Surrogate-model predictions

{"compound": "AgI(110) (F-43m)/InS(100) (Pnnm)", "method": "ML-estimated r²SCAN+rVV10", "W_sep [J m⁻²]": 0.1}
{"compound": "Ti5Si3(10-10) (P6_3/mcm)/PdCoO2(0001) (R-3m)", "method": "ML-estimated r²SCAN+rVV10", "W_sep [J m⁻²]": 5.8}
{"compound": "LaSF(001) (P4/nmm)/KLaTe2(11-20) (R-3m)", "method": "ML-estimated r²SCAN+rVV10", "W_sep [J m⁻²]": 0.5}
{"compound": "MgAg(110) (Pm-3m)/Bi2TeO5(100) (Aem2)", "method": "ML-estimated r²SCAN+rVV10", "remark": "this method failed a lab check: work of separation", "W_sep [J m⁻²]": 0.9}
{"compound": "Cr(110) on Re-ended ReB2(0001) (rhenium diboride structure)", "method": "ML-estimated r²SCAN+rVV10", "remark": "this method has passed no lab check, and failed one on pairs that react", "W_sep [J m⁻²]": 5.4}
{"compound": "P63/mmc C(0001) on F-43m ZnTe(110)", "method": "ML-estimated r²SCAN+rVV10", "remark": "this method failed a lab check: work of separation", "W_sep [J m⁻²]": 0.2}
{"compound": "Au(111) (Fm-3m)/Ra(110) (Im-3m)", "method": "ML-estimated r²SCAN+rVV10", "W_sep [J m⁻²]": 2.1}
{"compound": "LuMg(111) (Pm-3m)/Sc3InN(100) (Pm-3m)", "method": "ML-estimated r²SCAN+rVV10", "W_sep [J m⁻²]": 2.1}